Estimated by a model fitted to DFT

| formula | functional | remark | work of separation (WoS) [J/m^2] |
|---|---|---|---|
| Re(0001) (P6₃/mmc)/FeNi(101) (P4/mmm) | ML-estimated r²SCAN+rVV10 | - | 4.9 |
| LaNi₂(111) (Fd-3m)/ZnSiO₃(100) (C2/c) | ML-estimated r²SCAN+rVV10 | this method failed a lab check: work of separation | 3.4 |